Estimates for ideal, clean interfaces

## KAuO2(001) (Pmmm)/BaZnO2(10-10) (P3_121)
ML-r²SCAN+rVV10 results
work of separation (WoS): 0.7 J m⁻²

## KTaO3(110) (Pm-3m)/Ba3V2O8(01-12) (R-3m)
ML-r²SCAN+rVV10 results
work of separation (WoS): 1.1 J m⁻²

## P21/c Ba2TiO4(10-1) on Pnma GeSe(001)
ML-r²SCAN+rVV10 results
work of separation (WoS): 0.7 J m⁻²

## RuGe(100) (P2_13)/KAlF4(001) (P4/mbm)
ML-r²SCAN+rVV10 results
work of separation (WoS): 0.3 J m⁻²

## TiSi(001) (Pnma)/AgCu2PS4(010) (Pmn2_1)
ML-r²SCAN+rVV10 results
remark: this method failed a lab check: work of separation
work of separation (WoS): 1.2 J m⁻²

## HfB2(0001) (P6/mmm)/PrCd(111) (Pm-3m)
ML-r²SCAN+rVV10 results
work of separation (WoS): 3.8 J m⁻²

## TiAl-terminated antiperovskite-structured Ti3AlC(001) covered by Ca(111)
ML-r²SCAN+rVV10 results
remark: this method has passed no lab check, and failed one on pairs that react
interfacial cleavage energy: 1.5 J m⁻²

## SrPd2(111) (Fd-3m)/Hf(0001) (P6_3/mmc)
ML-r²SCAN+rVV10 results
work of separation (WoS): 2.7 J m⁻²

## Zr-terminated 211 MAX-structured Zr2SnC(0001) covered by In(101)
ML-r²SCAN+rVV10 results
remark: this method has passed no lab check, and failed one on pairs that react
interfacial cleavage energy: 3.1 J m⁻²

## Ga(010) on PtSi(111) (MnP structure)
ML-r²SCAN+rVV10 results
remark: this method has passed no lab check, and failed one on pairs that react
interfacial cleavage energy: 2.2 J m⁻²

## Cu3Sn(100) (Pmmn)/CaGeN2(100) (I-42d)
ML-r²SCAN+rVV10 results
remark: this method failed a lab check: work of separation
work of separation (WoS): 1.8 J m⁻²

## PrH2(110) (Fm-3m)/PtSe2(0001) (P-3m1)
ML-r²SCAN+rVV10 results
work of separation (WoS): 1.2 J m⁻²